| compound | space group | case | theory | remark | result |
|---|---|---|---|---|---|
| Sr2RhAs2 | C2/m | - | ML-r²SCAN+rVV10 | - | predicted band gap 0.00 eV |
| β-(In₀.₂₅Ga₀.₇₅)₂O₃/β-Al₁.₅In₀.₂₅Ga₀.₂₅O₃ heterojunction (substrate: β-Al₀.₅In₀.₂₅Ga₁.₂₅O₃(001)) | - | - | an ML model of a dielectric-dependent hybrid + SOC | this method failed a lab check | hole barrier from the first layer into the second 0.41 eV |
| Al0.125Ga0.875Sb/Al0.75Ga0.25As0.5Sb0.5 on InAs(001) | - | - | ML-HSE06 + SOC | this method failed a lab check | hole barrier from the first layer into the second 0.47 eV |
| Ba6RhZn2 | P21/c | neutral Zn vacancy, Zn-rich | ML-r2SCAN meta-GGA | - | formation energy 0.28 eV |
| double perovskite Ba₂LuRuO₆ | - | - | ML-r2SCAN meta-GGA | - | bulk modulus 156 GPa |
| TiSi(001) on top of BeO(101̄0) | - | - | ML-r²SCAN+rVV10 with HSE06 band edges | this method failed a lab check | electron barrier 4.67 eV |
| Sc₃CuPt₂In₃ | P6̄2m | - | ML-r2SCAN meta-GGA | - | shear modulus 54 GPa |
| K₁₀Zr₅Cd₃Hg₂O₂₀ | P2/m | - | ML-GW (G₀W₀@r²SCAN) | - | predicted band gap 3.60 eV |
| a-(SiO₂)₀.₇₇₃(Al₂O₃)₀.₁₄₁(La₂O₃)₀.₀₈₆ | - | - | ML-r2SCAN meta-GGA | a learned potential made the glass | formation energy -3.08 eV/atom |
| a-Ga₇Sb₁₁Te₅₇Se₂₅ (at.%) | - | - | ML-r²SCAN+D3 | a learned potential made the glass | predicted gap without tail states 0.95 eV |
| Nd₅CuS₃ | P6₃/mcm | - | ML-r2SCAN meta-GGA | - | bulk modulus 72 GPa |
| amorphous Si82Ta18 oxynitride with 8% N | - | - | an ML model of a learned potential | - | density 3.18 g/cm³ |
| CrMoO₄(100) surface | Cmm2 | - | ML-r2SCAN meta-GGA | - | surface energy 1.23 J/m2 |
| GdFeNi2 | R-3m | (01-15) surface | ML-DFT-LDA | - | surface energy 2.00 J/m2 |
| Ti₄Nb₃Zr₂(111) surface | P4₂/mcm | - | ML-r2SCAN meta-GGA | - | surface energy 1.97 J/m2 |
| Mn₇₆Ta₉B₁₅ metallic glass (at.%) | - | - | ML-r2SCAN meta-GGA | a learned potential made the glass | density 7.55 g/cm³ |